Surrogate-model predictions

| Formula | Theory | Remark | Work of separation W_sep [J/m²] |
|---|---|---|---|
| ZrPtGe(001) (Pnma) on Ti(10-11) (P6_3/mmc) | ML-estimated r²SCAN+rVV10 | - | 4.45 |
| P63/mmc Os(10-10) on P42/mnm SnO2(110) | ML-estimated r²SCAN+rVV10 | this method failed a lab check: work of separation | 1.84 |